Predictions of a model fitted to DFT for possibly hypothetical materials

Calculations on Sr3MgW2O8 (C2/c) with ML-r2SCAN with spin–orbit coupling yield a valence spin splitting coefficient α of 0.000 eV Å.
Calculations on In3PaS3IBr9 (P2_1, no. 4) with ML-r2SCAN with spin–orbit coupling yield a valence spin splitting coefficient α of 0.145 eV Å.
With ML-r2SCAN with spin–orbit coupling, we obtain for Au8Tl4ICl3O32 (P3, no. 143) a valence spin splitting coefficient α of 0.124 eV Å.
With ML-r2SCAN with spin–orbit coupling, we obtain for RbNa2NpO5 (Immm) a valence spin splitting coefficient α of 0.000 eV Å.
With ML-r2SCAN with spin–orbit coupling, we obtain for Pt3Zn5Mg5Hf2O20 (Imma, no. 74) a valence spin splitting coefficient α of 0.000 eV Å.
With ML-r2SCAN with spin–orbit coupling, we obtain for LaAgMg2O4 (P4/mmm, no. 123) a valence spin splitting coefficient α of 0.000 eV Å.
Calculations on Y3Ca2BaSe2F11 (I2_12_12_1, no. 24) with ML-r2SCAN with spin–orbit coupling yield a valence spin splitting coefficient α of 0.075 eV Å.
Calculations on Ba2GaNbO6 (P222) with ML-r2SCAN with spin–orbit coupling yield a valence spin splitting coefficient α of 0.073 eV Å.
Calculations on CaH26C18N8Cl4O8 (P-1, no. 2) with ML-r2SCAN with spin–orbit coupling yield a valence spin splitting coefficient α of 0.000 eV Å.
Calculations on HfAs4H6O4 (C2/m, no. 12) with ML-r2SCAN with spin–orbit coupling yield a valence spin splitting coefficient α of 0.000 eV Å.
With ML-r2SCAN with spin–orbit coupling, we obtain for NpIO6 (R-3) a valence spin splitting coefficient α of 0.000 eV Å.
With ML-r2SCAN with spin–orbit coupling, we obtain for MnLi2Te2 (P-3m1, no. 164) a valence spin splitting coefficient α of 0.000 eV Å.
With ML-r2SCAN with spin–orbit coupling, we obtain for LiKSb2Se2S2 (C2/c, no. 15) a valence spin splitting coefficient α of 0.000 eV Å.
Calculations on HoYI2Cl12 (P2_1/c, no. 14) with ML-r2SCAN with spin–orbit coupling yield a valence spin splitting coefficient α of 0.000 eV Å.
Calculations on TiLiRbSb2 (C2/m, no. 12) with ML-r2SCAN with spin–orbit coupling yield a valence spin splitting coefficient α of 0.000 eV Å.
With ML-r2SCAN with spin–orbit coupling, we obtain for Tb3Li3H10S (P4mm, no. 99) a valence spin splitting coefficient α of 0.090 eV Å.